Estimated by a model fitted to DFT

surrogate r2SCAN+rVV10 run on orthorhombic ZrSi(001) on top of hexagonal K₃P(0001) (remark: this method failed a lab check: work of separation) finished: interfacial work of separation = 0.7 J m⁻²
surrogate r2SCAN+rVV10 run on tetragonal Ni₂B(101) on top of tetragonal Zr₂Si(101) finished: interfacial work of separation = 4.2 J m⁻²
surrogate r2SCAN+rVV10 run on bcc Ta(100) on top of cubic SrPd₂(111) finished: interfacial work of separation = 2.6 J m⁻²
surrogate r2SCAN+rVV10 run on Fd-3m LaNi2(100) on Pm-3m TmMg(100) finished: interfacial work of separation = 2.8 J m⁻²
surrogate r2SCAN+rVV10 run on CuZn(110) on top of rock salt-structured CaO(001) (remark: this method failed a lab check: a work of adhesion's change between two substrates) finished: interfacial work of separation = 0.9 J m⁻²
surrogate r2SCAN+rVV10 run on hexagonal Zr(0001) on top of orthorhombic SrH₂(011) (remark: this method failed a lab check: work of separation) finished: interfacial work of separation = 1.8 J m⁻²
surrogate r2SCAN+rVV10 run on orthorhombic NiGe(101) on top of cubic ZrRu(111) finished: interfacial work of separation = 4.1 J m⁻²
surrogate r2SCAN+rVV10 run on cubic HoTl(110) on top of hexagonal WC(101̄0) finished: interfacial work of separation = 3.2 J m⁻²
surrogate r2SCAN+rVV10 run on CsCl-type HoHg(110) on top of post-perovskite CaPtO₃(010) (remark: this method failed a lab check: work of separation) finished: interfacial work of separation = 4.6 J m⁻²
surrogate r2SCAN+rVV10 run on Co(0001) on top of rock salt-structured ZrN(001) (remark: this method has passed no lab check, and failed one on pairs that react) finished: interfacial work of separation = 2.9 J m⁻²
surrogate r2SCAN+rVV10 run on CuZn(110) on top of MnP-structured PtSi(111) (remark: this method has passed no lab check, and failed one on pairs that react) finished: interfacial work of separation = 2.5 J m⁻²
surrogate r2SCAN+rVV10 run on hexagonal NbSe₂(0001) on top of cubic ThN(111) finished: interfacial work of separation = 2.6 J m⁻²
surrogate r2SCAN+rVV10 run on CsCl-type TbZn(100) on top of C49 ZrSi₂(001) finished: interfacial work of separation = 2.9 J m⁻²
surrogate r2SCAN+rVV10 run on cubic TiRu(111) on top of C15 LuIr₂(110) finished: interfacial work of separation = 5 J m⁻²
surrogate r2SCAN+rVV10 run on rhombohedral Pt₃Te₄(0001) on top of half-Heusler VFeSb(110) (remark: this method failed a lab check: work of separation) finished: interfacial work of separation = 1.3 J m⁻²
surrogate r2SCAN+rVV10 run on Fm-3m LaBi(100) on Pnma NiSi(001) finished: interfacial work of separation = 1.6 J m⁻²
surrogate r2SCAN+rVV10 run on orthorhombic Ni₂Ge(100) on top of rhombohedral Y₂C(101̄4) finished: interfacial work of separation = 3.2 J m⁻²
surrogate r2SCAN+rVV10 run on fluorite-type PrH₂(111) on top of CrB-type TaB(001) finished: interfacial work of separation = 2.4 J m⁻²
surrogate r2SCAN+rVV10 run on Pt3Sn(111) on KTaO3(110) (cubic perovskite structure) (remark: this method failed a lab check: a work of adhesion's change between two substrates) finished: interfacial work of separation = 0.7 J m⁻²
surrogate r2SCAN+rVV10 run on Pm-3m TmTl(110) on I4/mcm CuAl2(110) finished: interfacial work of separation = 2.1 J m⁻²
surrogate r2SCAN+rVV10 run on I-42d CuInTe2(001) on I4/mmm Sr2TiO4(001) finished: interfacial work of separation = 0.4 J m⁻²
surrogate r2SCAN+rVV10 run on tetragonal YB₄(100) on top of cubic LaPb₃(100) finished: interfacial work of separation = 1.8 J m⁻²
surrogate r2SCAN+rVV10 run on tetragonal NbP(101) on top of cubic SnTe(111) (remark: this method failed a lab check: work of separation) finished: interfacial work of separation = 1.1 J m⁻²
surrogate r2SCAN+rVV10 run on monoclinic CoGe(110) on top of hexagonal Tm(0001) finished: interfacial work of separation = 3.7 J m⁻²